SiGe3B2Ir2Pt [P-4m2] | ML-r²SCAN | arithmetic mean of the phonon frequencies: 269 cm^-1